Estimates from a network trained on simulations for known or invented materials

We ran ML-r2SCAN+rVV10 with HSE06 band edges on the RuAl (110)/Ca-terminated CaZrO3 (010) interface and found that its Φ_Bn is 1.9 eV. When hexagonal SrAgP (10-10) with a hexagonal C (0001) overlayer is calculated with ML-r2SCAN+rVV10 with HSE06 band edges (remark: this method failed a lab check), the Φ_Bn is 1.1 eV. When trigonal BeSc2GaHfN5 (P3m1) is calculated with ML-HSE06, the estimated E_g is 1.9 eV. We ran ML-r2SCAN on trigonal Y2In3Ga3Se6S6 (P3) and found that its static ε_r is 11. When a (001)-oriented surface of triclinic AgCo2VSi2O10 (P-1) is calculated with ML-r2SCAN, the ionisation energy is 6.4 eV. We ran ML-r2SCAN on Au15Ca22Fe15Ta48 amorphous alloy (remark: a learned potential made the glass; the modulus is about 15% above a fully relaxed glass's) and found that its modulus of elasticity in tension is 63 GPa. We ran ML-r2SCAN on tetragonal Al4In2Ru3Au4 (P-4m2) and found that its B_0 is 152 GPa. We ran ML-r2SCAN with HSE06 band edges on a N-on-O substitution (N_O) in hexagonal perovskite Ba3MgSb2O9 (remark: further charges may be stable) and found that its acceptor ionization energy (0/−) is 2.1 eV. When orthorhombic RuP2 (010)/trigonal SiO2 (10-10), coincidence cell 3 is calculated with ML-r2SCAN+rVV10 (remark: this method failed a lab check), the work of separation (WoS) is 2.1 J/m². We ran ML-HSE06 on cubic Nb3SiO6F6 (Im-3m) and found that its estimated E_g is 0.0 eV. We ran ML-r2SCAN on monoclinic MgEu2(BO3)2 (C2/m) and found that its effective mass (holes) is 18 mₑ. We ran ML-r2SCAN+rVV10 on the Rh (111)/LaScO3 (100) interface (remark: this method failed a lab check) and found that its interfacial cleavage energy is 1.6 J/m².